Neural-network predictions for materials that may not exist (not calculations).

Calculations on the lithium(110)–ruthenium diboride-structured osmium diboride (210) interface with ML-r2SCAN+rVV10 (remark: this method failed a lab check) yield a work of separation of 2.7 J/m². Calculations on I41md NbP(101) on P4mm PbTiO3(100) with ML-r2SCAN+rVV10 with HSE06 band edges (remark: this method failed a lab check) yield an electron Schottky barrier of 0.4 eV. Calculations on amorphous Ni46Ta49W5 with ML-r2SCAN (remark: a learned potential made the glass; the modulus is about 15% above a fully relaxed glass's) yield an elastic modulus of 148 GPa. Calculations on InGaP2 covered by a-Sc0.6Al0.4O0.91N0.39 with ML-r2SCAN with hybrid band edges (remark: a learned potential made the glass; this method failed a lab check) yield a conduction-edge offset (barrier for electrons) of 1.7 eV. With ML-r2SCAN+U, we obtain for CsGdF4 (Pmma) a modulus of elasticity in shear of 18 GPa. Calculations on Te on Se's site in Al16Si8TeSe7 (I-4) with ML-r2SCAN with HSE06 band edges (remark: further charges may be stable) yield a transition level ε(+/0) measured from the VBM of 0.2 eV. With ML-r2SCAN, we obtain for monoclinic Al3FeMn6Pt3Ru13 (P21/m) a modulus of elasticity in shear of 124 GPa. Calculations on triclinic Ba5Fe4O24RuSn6 (P-1) (calculated at 300 K) with ML-r2SCAN+U yield a lattice thermal conductivity κ_pure of isotopically pure material of 3 W/m-K.